Machine-learning estimates, not calculations

| formula | theory | remark | interfacial work of separation [J/m2] |
|---|---|---|---|
| Pmmn RuB2(110) on P4/mmm TiAl(110) | estimated r2SCAN+rVV10 | - | 3.9 |
| CoB (210) [Pnma]/ZnS (110) [F-43m] junction | estimated r2SCAN+rVV10 | this method failed a lab check: work of separation | 1.3 |